Learned estimates of DFT results for known or invented materials:

## TiAl₃ (001)/Si₂N₂O (100) contact
ML-r2SCAN+rVV10 with HSE06 band edges results
remark: this method failed a lab check
electron barrier: 3.5 eV

## TbAs (100)/RbYS₂ (10-14) contact
ML-r2SCAN+rVV10 with HSE06 band edges results
remark: this method failed a lab check; 4f levels left out
electron barrier: 1.1 eV

## P4/nmm InBi(102) on Fm-3m Na2S(111)
ML-r2SCAN+rVV10 with HSE06 band edges results
remark: this method failed a lab check
electron barrier: 1.7 eV

## Pt (100)/CaZrO₃ (100) contact
ML-r2SCAN+rVV10 with HSE06 band edges results
remark: this method failed a lab check
electron barrier: 2.5 eV

## ThN (100)/CuInO₂ (11-20) contact, coincidence cell 2
ML-r2SCAN+rVV10 with HSE06 band edges results
remark: this method failed a lab check
electron barrier: 0.1 eV

## R-3c Ti2O3(01-12) on P-1 In4Sn3O12(001)
ML-r2SCAN+rVV10 with HSE06 band edges results
remark: this method failed a lab check
electron barrier: -0.7 eV

## Ni₃Se₂ (11-20)/PbSe (100) contact
ML-r2SCAN+rVV10 with HSE06 band edges results
remark: this method failed a lab check
electron barrier: -0.1 eV

## Ti₃AlC (100)/SnO (001) contact
ML-r2SCAN+rVV10 with HSE06 band edges results
remark: this method failed a lab check
electron barrier: -0.2 eV